# Values estimated by a neural network for materials that may not exist

Compound; Space group; System; Theory; Heat of solution from its element [eV]
cubic zirconium (Zr); Im-3m, No. 229; isolated Mn impurity; ML-r2SCAN meta-GGA; 0.24